Machine-learning estimates, not calculations

| formula | theory | remark | work of interfacial separation [J m-2] |
|---|---|---|---|
| CuSe₂ (001) [Pnnm] covered by TiC (100) [Fm3̄m] | ML-r2SCAN+rVV10 | - | 1.1 |
| Cu₃Al (100) [Pmmn] covered by NdB₆ (111) [Pm3̄m] | ML-r2SCAN+rVV10 | - | 2.02 |
| Ag₂BaGeS₄ (100) [I4̄2m] covered by PbI₂ (0001) [P6₃mc] [4H polytype] | ML-r2SCAN+rVV10 | - | 0.2 |
| I4/mmm Gd2BiO2(001) on I4/mcm CuAl2(211) | ML-r2SCAN+rVV10 | - | 2.07 |
| Zn₃P₂ (100) [P4₂/nmc] covered by Ir (100) [Fm3̄m] | ML-r2SCAN+rVV10 | this method failed a lab check: work of separation | 3.74 |
| Cu₃TaTe₄ (100) [P4̄3m] covered by SnF₄ (001) [I4/mmm] | ML-r2SCAN+rVV10 | - | 0.41 |
| AgScSe₂ (101̄2) [P3̄m1] covered by BeSiN₂ (010) [Pna2₁] | ML-r2SCAN+rVV10 | - | 0.86 |
| PtSi (100) [Pnma] covered by Nb₆C₅ (111̄) [C2/m] | ML-r2SCAN+rVV10 | - | 3.46 |
| Pm-3m YB6(111) on Pm-3m YZn(110) | ML-r2SCAN+rVV10 | - | 2.35 |
| Pm-3m Ti3InN(100) on R-3m CsICl2(11-20) | ML-r2SCAN+rVV10 | this method failed a lab check: work of separation | 1.42 |
| Cs₂O (0001) [R3̄m] covered by AlN (112̄0) [P6₃mc] | ML-r2SCAN+rVV10 | - | 0.45 |
| SnO₂ (110) [P4₂/mnm] covered by ThTe (110) [Pm3̄m] | ML-r2SCAN+rVV10 | this method failed a lab check: work of separation | 2.59 |